Predictions of a model fitted to DFT for possibly hypothetical materials (not simulated directly).

We ran ML-r2SCAN+rVV10 on a learned potential's paths on Sr_i migration in Sr2N in R-3m, #166 (path: the easiest) and found that its migration barrier is 0.46 eV.

When Y16RuW7O48 in P1, #1 is calculated with ML-r2SCAN and HSE06, the electronic permittivity is 4.34.

When phosphorus replacing chromium (PCr) in AgCrTiS4 in Cm, #8 is calculated with ML-HSE06 hybrid DFT (remark: further charges may be stable), the transition level above valence band (+1/0) is 0.84 eV.

When Si5As6O25 in P-1 is calculated with ML-HSE06 hybrid DFT, the estimated band gap is 5.41 eV.